Predictions of a model fitted to DFT for possibly hypothetical materials (not calculations):

With ML-HSE06 + spin-orbit coupling, we obtain for the AlP/AlAsP (37.5% P) heterojunction (substrate: GaAs0.3125P0.6875(110)) (remark: this method failed a lab check) a hole barrier from the first layer into the second of -0.45 eV.

With ML-HSE06 + spin-orbit coupling, we obtain for Si0.8125Ge0.1875/GaP0.6875Sb0.3125 on Si0.5Ge0.5(001) (remark: this method failed a lab check) a hole barrier from the first layer into the second of -0.36 eV.